Estimates, from a fitted model

For each compound: ML-estimated high-frequency relative permittivity; ML-estimated enthalpy of formation [eV/atom]
Rh0.8Cr0.2F3: 3.7 -1.92
CoRuO3: 10 -1.22
LiCaF3 (Pm-3m): 2.1 -3.81
NaSmAs4O12: 3.0 -1.96
Cs3Be6AsSe3S7: 4.3 -1.12
Ba0.05Al0.12In0.45Ga0.38P: 9 -0.50
Ca13B6N12H8 (P6_3/m): 3.9 -1.09
TlInGaN3: 7.3 -0.01
FeInSe2: 10 -0.49
Al2FeSe4: 6.0 -0.89
K0.1Rb0.9F: 1.9 -2.88
Ho3ZnSnP5: 11 -1.08
Na9P5PdS18: 4.0 -0.91
SnH2: 5.7 0.20
Al0.6Fe0.4N: 6.9 -0.99
SrMg2P2: 6.9 -1.13